Wherever a method is named below, the value is a machine-learned estimate of what it would give, not a calculation or measurement. Some random noise has been added.

What does ML-predicted DFT (r2SCAN) give for the interfacial dopant segregation energy of the a-Al2O3/Si3Ge(001) interface with an interstitial platinum atom (remark: an idealized interface; a learned potential made the glass)? -2.8 eV.
The entry for the Ni2B/Ge(001) interface with a substitutional bismuth atom (remark: an idealized interface) records the ML-predicted DFT (r2SCAN) dopant segregation energy (positive if the dopant prefers the semiconductor interior to every interface site) as -1.5 eV.
System: Ta3Au on Si(110) with magnesium on the Si sublattice at the interface (remark: an idealized interface); functional: ML-predicted DFT (r2SCAN); segregation energy (dopant energy at the best interface site minus that inside the semiconductor): about -3.1 eV.
Estimated best-site segregation energy (interface minus semiconductor interior) for an extra aluminum atom between lattice sites at the plane of contact between WGe2 (MoSi2 type) and Si(001) (remark: an idealized interface) (ML-predicted DFT (r2SCAN)): -2.3 eV.
The segregation energy (energy change on moving the dopant from inside the semiconductor to its most stable interface site) that ML-predicted DFT (r2SCAN) assigns to one zirconium atom in an interstitial position at an interface site in the NiGa/Si(001) stack (remark: an idealized interface) is about -2.55 eV.
For the best-site segregation energy of the Sc_i defect at the buried interface of Ni3Ge-covered Ge(111) (remark: an idealized interface), ML-predicted DFT (r2SCAN) yields -2.7 eV.
For the dopant segregation energy (best interface site relative to the semiconductor interior, negative if the interface is preferred) of the carbon-on-Si substitution located at the Si3Ge(001)/a-Y2Zr2O7 boundary (remark: an idealized interface; a learned potential made the glass), ML-predicted DFT (r2SCAN) yields -1.1 eV.
The best-site segregation energy (interface minus semiconductor interior) obtained with ML-predicted DFT (r2SCAN) for interstitial hydrogen at the interface that Si(111) forms with ReSi (remark: an idealized interface) is -1.5 eV.
When boron at an interstitial site where IrSi meets Si(110) (remark: an idealized interface) is treated with ML-predicted DFT (r2SCAN), the interfacial segregation energy (energy at the preferred interface site, taking the semiconductor interior as zero) is -3.2 eV.
In the ML-predicted DFT (r2SCAN) description of a single aluminum atom replacing Si at the plane of contact between Yb and Si(001) (remark: an idealized interface), the interfacial segregation energy (energy at the preferred interface site, taking the semiconductor interior as zero) is -1.2 eV.
The predicted dopant segregation energy (positive if the dopant prefers the semiconductor interior to every interface site) for gallium substituting for Si at the junction of CuS2 and Si(110) (remark: an idealized interface), using ML-predicted DFT (r2SCAN), is -0.77 eV.
The ML-predicted DFT (r2SCAN) functional places the bulk-to-interface segregation energy for a single aluminum interstitial at the buried interface of Pt-covered SiGe(001) (remark: an idealized interface) at -3.33 eV.
For reference, the ML-predicted DFT (r2SCAN) segregation energy (minimum dopant energy over interface sites minus its energy within the semiconductor) for one aluminum atom in an interstitial position at the buried interface of Hf2Au-covered Si(110) (remark: an idealized interface) is -2.46 eV.
